Estimated by a model fitted to DFT

estimated HSE06 predicts that Lu migration by the vacancy mechanism in HfO2 in P21/c (monoclinic, on Hf's site, paired with a vacancy of Hf, charge -5) has a migration barrier of 2.82 eV.